Crystal, Symmetry, Functional, Remark, Result
tetragonal niobium hafnium terbium nitride (Nb2HfTbN), P4/mmm, ML-r2SCAN meta-GGA, -, interband imaginary permittivity ε″ at 0.75 eV 38.1
Ba–AlAs(001) interface, -, ML-r2SCAN with HSE06 band edges, this method failed a lab check, ΦBp 1.49 eV
HgNpO4, C2/m, ML-r2SCAN meta-GGA, -, e⁻ polaron eff. mass 5.1 m_0
monoclinic potassium sodium neptunium selenide (K2Na2NpSe6), C2/m, ML-HSE06 hybrid DFT, -, predicted minimum direct band gap 1.54 eV